A fitted model's guesses for possibly hypothetical materials

With ML-HSE06, we obtain for ScGa3O6 in P-1, #2 an atomic volume of 11 Å^3/atom.